Surrogate-model predictions

Within ML-predicted HSE06, Be on Hf's site next to Na on Hf's site in monoclinic HfO2 [P21/c] (remark: shallow levels aren't counted) is found to have a (3-/5-) thermodynamic transition level below the conduction band edge of 3.11 eV.